Machine-learning estimates, not calculations

AlO₂H(100) [Pnma]/GeTe(110) [Fm3̄m] interface
functional: ML-r2SCAN+rVV10
work of interfacial separation: 0.38 J m⁻²

Ti₂N(110) [P4₂/mnm]/CdBr₂(0001) [P6₃mc] interface
functional: ML-r2SCAN+rVV10
remark: this method failed a lab check: work of separation
work of interfacial separation: 1.48 J m⁻²

ZnSnF₆(011̄2) [R3̄]/FeAs₂(010) [Pnnm] interface
functional: ML-r2SCAN+rVV10
work of interfacial separation: 0.63 J m⁻²

Pm-3m VRh3(100) on Pm-3m TiRe(100)
functional: ML-r2SCAN+rVV10
work of interfacial separation: 5.87 J m⁻²

MgWO₄(010)/CuPd(110) interface
functional: ML-r2SCAN+rVV10
remark: this method failed a lab check: a work of adhesion's change between two substrates
work of separation (WoS): 0.8 J m⁻²

BaSe(100) [Fm3̄m]/ScAlCO(011̄2) [R3̄m] interface
functional: ML-r2SCAN+rVV10
work of interfacial separation: 0.5 J m⁻²

Im-3m Na(110) on Fddd Ag2SO4(011)
functional: ML-r2SCAN+rVV10
remark: this method failed a lab check: work of separation
work of interfacial separation: 1.55 J m⁻²

β-silicon nitride-type Si₃N₄(0001)/Pb(111) interface
functional: ML-r2SCAN+rVV10
remark: this method failed its lab check
work of separation (WoS): 0.7 J m⁻²

W(110) [Im3̄m]/Sb₂S₃(100) [Pnma] interface
functional: ML-r2SCAN+rVV10
remark: this method failed a lab check: work of separation
work of interfacial separation: 2.39 J m⁻²

Ta₂Si(101) [I4/mcm]/Zr₃AlN(001) [Cmcm] interface
functional: ML-r2SCAN+rVV10
work of interfacial separation: 3.32 J m⁻²

Au(111) [Fm3̄m]/Ir₃Si(101) [I4/mcm] interface
functional: ML-r2SCAN+rVV10
work of interfacial separation: 2.95 J m⁻²

P-6m2 WC(10-10) on P63mc AlN(10-10)
functional: ML-r2SCAN+rVV10
remark: this method failed a lab check: work of separation
work of interfacial separation: 2.16 J m⁻²